Estimated by a model fitted to DFT

1. ThRh3 (100)/SrCl2 (110) interface: surrogate r2SCAN+rVV10 (remark: this method failed a lab check: work of separation) ideal work of separation 0.9 J m-2
2. Ba4Sb2O (101)/SmSI (0001) interface: surrogate r2SCAN+rVV10 ideal work of separation 0.42 J m-2
3. KDyS2 (10-14)/HfS3 (001) interface: surrogate r2SCAN+rVV10 ideal work of separation 0.32 J m-2
4. Gd2Ti2O7 (100)/Ag2BaSnSe4 (001) interface: surrogate r2SCAN+rVV10 ideal work of separation 0.92 J m-2
5. Ta (110)/Nb2O5 (100) interface: surrogate r2SCAN+rVV10 (remark: this method failed a lab check: a work of adhesion's change between two substrates) ideal work of separation 3.29 J m-2
6. Ni3Se2 (01-12)/Lu (0001) interface: surrogate r2SCAN+rVV10 ideal work of separation 2.89 J m-2
7. Cu (111)/Ti2GaC (0001) interface: surrogate r2SCAN+rVV10 ideal work of separation 4.25 J m-2
8. I4/m Nb5Te4(100) on P4/mbm KAlF4(001): surrogate r2SCAN+rVV10 (remark: this method failed a lab check: work of separation) ideal work of separation 0.08 J m-2